Output of a DFT surrogate for real and hypothetical materials (not simulated directly).

With ML-r²SCAN, we obtain for the Pd-Ni-In compound Pd<sub>4</sub>Ni<sub>2</sub>In (C2/m) a plasma energy of 4.42 eV.
With ML-r²SCAN, we obtain for RaAgF6 (R-3m) a plasma energy of 1.40 eV.
Calculations on Ba<sub>3</sub>LiCa<sub>2</sub>Fe<sub>7</sub>Sn (Cm) with ML-r²SCAN yield a plasma energy of 1.57 eV.
With ML-r²SCAN+rVV10, we obtain for the Pd-Au-Bi compound PdAu<sub>2</sub>Bi<sub>4</sub> (R-3m) a plasma energy of 6.24 eV.
Calculations on HfZr4NbSi4 (P4/m) with ML-r²SCAN yield a plasma energy of 3.05 eV.
With ML-r²SCAN, we obtain for ScZr<sub>2</sub>MgCu<sub>2</sub>Ga<sub>3</sub> (Amm2) a plasma energy of 2.49 eV.
With ML-r²SCAN, we obtain for V<sub>3</sub>GeSb<sub>2</sub> (C2/m) a plasma energy of 1.64 eV.
Calculations on SrAg10Al2 (Immm) with ML-r²SCAN yield a plasma energy of 5.23 eV.
With ML-r²SCAN, we obtain for Zr5AsP3 (Cm) a plasma energy of 2.61 eV.
Calculations on ordered Mn<sub>2</sub>Al<sub>0.5</sub>Ga<sub>0.5</sub>CoC (Pmm2) with ML-r²SCAN yield a plasma energy of 2.27 eV.
With ML-r²SCAN, we obtain for LaWIn5 (P4/mmm) a plasma energy of 3.83 eV.
Calculations on Y<sub>5</sub>Sn<sub>2</sub>Se<sub>5</sub> (yttrium tin selenide) (I4/mmm) with ML-r²SCAN yield a plasma energy of 3.77 eV.